Estimated by a model fitted to DFT

estimated r²SCAN+rVV10 gives fcc Th(100) on orthorhombic YGe(111) a separation work of 2.04 J/m^2.
estimated r²SCAN+rVV10 predicts that Cd(0001) on a PdSi(111) substrate (remark: this method has passed no lab check, and failed one on pairs that react) has an ideal work of separation (W_sep) of 1.64 J/m^2.
estimated r²SCAN+rVV10 predicts that C15 YPt2(110) on orthorhombic Ag2BaSnSe4(001) (remark: this method failed a lab check: work of separation) has a separation work of 1.37 J/m^2.
estimated r²SCAN+rVV10 gives tetragonal RuIn3(101) on perovskite KMgH3(110) a separation work of 1.23 J/m^2.
estimated r²SCAN+rVV10 gives monoclinic MoO2(10-1) on antifluorite K2Te(111) (remark: this method failed a lab check: work of separation) a separation work of 0.47 J/m^2.
estimated r²SCAN+rVV10 predicts that tetragonal Ba2SnO4(001) on cubic RuS2(100) has a separation work of 0.54 J/m^2.
estimated r²SCAN+rVV10 gives Re(0001) on a BiOCl(001) substrate (remark: this method failed a lab check: a work of adhesion's change between two substrates) an ideal work of separation (W_sep) of 0.46 J/m^2.
estimated r²SCAN+rVV10 predicts that L10 MnPt(101) on trigonal HfS2(0001) (remark: this method failed a lab check: work of separation) has a separation work of 0.83 J/m^2.
estimated r²SCAN+rVV10 gives P6/mmm AlB2(0001) on Fm-3m K2Pt(111) (remark: this method failed a lab check: work of separation) a separation work of 0.8 J/m^2.
estimated r²SCAN+rVV10 gives tetragonal Ti5Si4(001) on rock-salt ThP(100) a separation work of 1.91 J/m^2.
estimated r²SCAN+rVV10 gives cubic LaMg2(111) on cubic LaPd3(110) a separation work of 3.04 J/m^2.
estimated r²SCAN+rVV10 predicts that fcc Rh(100) on cubic PbSe(100) (remark: this method failed a lab check: work of separation) has a separation work of 2.44 J/m^2.
estimated r²SCAN+rVV10 gives cubic antiperovskite Ca3PN(100) on cubic CaS(100) a separation work of 0.81 J/m^2.
estimated r²SCAN+rVV10 predicts that hexagonal Pt2B(10-10) on hcp Os(10-10) has a separation work of 4.42 J/m^2.
estimated r²SCAN+rVV10 gives hexagonal Pt2Si3(10-10) on cubic LiBr(100) (remark: this method failed a lab check: work of separation) a separation work of 0.36 J/m^2.
estimated r²SCAN+rVV10 predicts that Os(0001) on LaB6(111) (calcium hexaboride structure) (remark: this method has passed no lab check, and failed one on pairs that react) has an ideal work of separation (W_sep) of 3.18 J/m^2.
estimated r²SCAN+rVV10 gives tetragonal Ti5Se4(110) on orthorhombic PdGe(101) a separation work of 1.5 J/m^2.
estimated r²SCAN+rVV10 predicts that marcasite-type CuSe2(101) on rock-salt LiF(100) (remark: this method failed a lab check: work of separation) has a separation work of 0.24 J/m^2.
estimated r²SCAN+rVV10 gives cubic AgCl(100) on trigonal La2O2S(01-11) a separation work of 0.91 J/m^2.
estimated r²SCAN+rVV10 gives β′-TaRu(101) on rhombohedral La2GeI2(0001) (remark: this method failed a lab check: work of separation) a separation work of 0.45 J/m^2.
estimated r²SCAN+rVV10 predicts that Pm-3m LaSn3(100) on P2/c ScTaO4(11-1) (remark: this method failed a lab check: work of separation) has a separation work of 1.03 J/m^2.
estimated r²SCAN+rVV10 gives rhombohedral CuRhO2(10-14) on orthorhombic RuSb2(110) a separation work of 1.83 J/m^2.
estimated r²SCAN+rVV10 gives bcc Li(100) on monoclinic ScTaO4(010) (remark: this method failed a lab check: work of separation) a separation work of 1.19 J/m^2.
estimated r²SCAN+rVV10 predicts that Bi(0001) on Nb2O5(110) (B-type pentoxide structure) (remark: this method failed a lab check: a work of adhesion's change between two substrates) has an ideal work of separation (W_sep) of 0.4 J/m^2.
estimated r²SCAN+rVV10 gives Cu3Au-type PaIr3(110) on orthorhombic ScAlN2(110) [wurtzite (10-10)] (remark: this method failed a lab check: work of separation) a separation work of 3.06 J/m^2.
estimated r²SCAN+rVV10 gives trigonal AlPO4(0001) on ε-GaSe(0001) a separation work of 0.29 J/m^2.
estimated r²SCAN+rVV10 gives hexagonal TiSe(10-10) on hexagonal SrPd5(10-10) a separation work of 2.39 J/m^2.
estimated r²SCAN+rVV10 predicts that tetragonal Cr5B3(112) on hexagonal Ru7B3(0001) has a separation work of 5.82 J/m^2.
estimated r²SCAN+rVV10 gives orthorhombic CaAg(010) on D03 LaMg3(111) a separation work of 1.38 J/m^2.
estimated r²SCAN+rVV10 predicts that hexagonal MoC(10-10) on tetragonal LaOF(100) (remark: this method failed a lab check: work of separation) has a separation work of 0.83 J/m^2.
estimated r²SCAN+rVV10 predicts that cubic ScAl3(110) on tetragonal AlGaAs2(100) [zincblende (110)] (remark: this method failed a lab check: work of separation) has a separation work of 1.86 J/m^2.
estimated r²SCAN+rVV10 predicts that P63/mmc Zr2InN(10-10) on Pnma NiGe(001) has a separation work of 1.86 J/m^2.